{"formula": "CuNbP2S6", "sg": "#1", "xc": "ML-r²SCAN+rVV10 shifted to the HSE06 gap", "refractive index at 589 nm": 3.2}
{"formula": "ScRu6Mn", "sg": "#123", "xc": "ML-r2SCAN", "elastic tensor component C12 [GPa]": 158}
{"formula": "PbCo4Ir", "sg": "F-43m", "xc": "ML-r2SCAN", "Fermi-level density of states [per eV per atom]": 0.8}
{"formula": "Pd2AuZn", "sg": "#225", "xc": "ML-r2SCAN", "ε″ (interband, 1 eV)": 27}
{"formula": "CuAuNa2S4", "sg": "#42", "case": "V_{Na}, at the chemical potential limit most favorable to the defect", "xc": "ML-r²SCAN with HSE06 band edges", "remark": "further charges may be stable", "defect formation energy at the valence band maximum (q = -1) [eV]": 1.4}
{"formula": "CaMnGe", "sg": "Pnma", "xc": "ML-r2SCAN", "widest gap in the phonon density of states [cm⁻¹]": 1}
{"formula": "LaFePtGe2", "sg": "P4/nmm", "xc": "ML-r2SCAN", "ε″ (interband, 1 eV)": 34}
{"formula": "HfB18H8S8", "sg": "P-1", "xc": "ML-r²SCAN+rVV10", "electron density-of-states effective mass [m_0]": 4}